# Output of a DFT surrogate for real and hypothetical materials

With ML-r²SCAN+U, we obtain for SnCo4O8 (space group C2/m) an electron band mass of 1.93 m0.
With ML-HSE06 + spin-orbit coupling, we obtain for GaAs/Al0.4375Ga0.5625As0.8125Sb0.1875 on InP(001) (remark: this method failed a lab check) a conduction band step from GaAs to Al0.4375Ga0.5625As0.8125Sb0.1875 of 0.44 eV.
Calculations on Co diffusion via vacancies in Y2Co3Si (space group P63/mmc) (path: the easiest) with ML-r²SCAN on a learned potential's paths yield an E_mig of 1.32 eV.
Calculations on amorphous (SiO2)0.79(SrO)0.21 with an ML model of a learned potential yield a density ρ of 2.72 g/cm³.
With ML-DFT-r2SCAN, we obtain for Ca6N3HBr2 (space group P-3m1) an ion-clamped dielectric constant of 4.66.
With ML-r²SCAN+rVV10 with HSE06 band edges, we obtain for Fd-3m CoCr2O4(110) on Fd-3m Si(110) a valence band step from Si to CoCr2O4 of -1.73 eV.
With ML-r²SCAN+rVV10 with HSE06 band edges, we obtain for Cu(001) on Zr-ended SrZrO3(101) (orthorhombic perovskite structure) a φBn of 1.90 eV.
Calculations on amorphous Ge20Te4Se76 with ML-r²SCAN with HSE06's shift (remark: a learned potential made the glass; this method failed a lab check) yield a predicted Tauc gap of 1.63 eV.